Estimates for ideal, clean interfaces

When a film of LiCoO2 (0001) on LaGaO3 (110) is calculated with ML-r2SCAN+rVV10, the ideal work of separation is 1.65 J/m^2.
When a film of TaAs (001) on K2Te (111) is calculated with ML-r2SCAN+rVV10 (remark: this method failed a lab check: work of separation), the ideal work of separation is 0.73 J/m^2.
When P63/m Nb3S4(10-10) on I4/m Nb5Se4(100) is calculated with ML-r2SCAN+rVV10, the ideal work of separation is 1.69 J/m^2.
We ran ML-r2SCAN+rVV10 on a film of Zr5Ge3 (0001) on ZrCl2 (0001) (remark: this method failed a lab check: work of separation) and found that its ideal work of separation is 0.58 J/m^2.
We ran ML-r2SCAN+rVV10 on a film of LaBi (100) on CdZnTe2 (100) [zincblende (110)] (remark: this method failed a lab check: work of separation) and found that its ideal work of separation is 0.53 J/m^2.
We ran ML-r2SCAN+rVV10 on a film of Ni3Sn4 (20-1) on Sc5Si3 (0001) and found that its ideal work of separation is 2.88 J/m^2.
When a film of Ir (100) on Be2C (111) is calculated with ML-r2SCAN+rVV10 (remark: this method failed a lab check: work of separation), the ideal work of separation is 3.17 J/m^2.
We ran ML-r2SCAN+rVV10 on a film of rhombohedral LaAlO3 (11-20) on TaRuSb (110) and found that its ideal work of separation is 1.52 J/m^2.
We ran ML-r2SCAN+rVV10 on Cmmm Nb5B6(010) on Pm-3m TbZn(100) and found that its ideal work of separation is 3.74 J/m^2.
When a film of TiB (101) on ThSe2 (001) is calculated with ML-r2SCAN+rVV10 (remark: this method failed a lab check: work of separation), the ideal work of separation is 2.37 J/m^2.
When Bi (0001) on top of antifluorite-type Li2O (110) is calculated with ML-r2SCAN+rVV10 (remark: this method failed a lab check: a work of adhesion's change between two substrates), the ideal work of separation is 0.3 J/m^2.
When a film of Ir (110) on ScAl3 (110) is calculated with ML-r2SCAN+rVV10, the ideal work of separation is 5.25 J/m^2.